ML-r²SCAN gives HfO2–TeO2 glass (59 mol% HfO2, 41 mol% TeO2) (remark: a learned potential made the glass) a static dielectric constant of 17.3.

ML-r²SCAN predicts that Nb2O5–SiO2–Ta2O5 glass (74.3 mol% Nb2O5, 23 mol% SiO2, 2.7 mol% Ta2O5) (remark: a learned potential made the glass) has a static dielectric constant of 19.4.

ML-r²SCAN gives P2O5–WO3–La2O3 glass (39.4 mol% P2O5, 48.5 mol% WO3, 12.1 mol% La2O3) (remark: a learned potential made the glass) a static dielectric constant of 8.4.

ML-r²SCAN gives amorphous Zr56Si38La6 oxynitride with 21% N (remark: a learned potential made the glass) a static dielectric constant of 16.8.

ML-r²SCAN gives Zr26Sb26Te15Se33 glass (at.%) (remark: a learned potential made the glass) a static dielectric constant of 27.8.

ML-r²SCAN gives TiO2–ZrO2 glass (66 mol% TiO2, 34 mol% ZrO2) (remark: a learned potential made the glass) a static dielectric constant of 28.5.

ML-r²SCAN gives ZrO2–SiO2–P2O5 glass (65.6 mol% ZrO2, 23.3 mol% SiO2, 11.1 mol% P2O5) (remark: a learned potential made the glass) a static dielectric constant of 12.6.

ML-r²SCAN gives amorphous C69Zr31 oxynitride with 8% N (remark: a learned potential made the glass) a static dielectric constant of 9.7.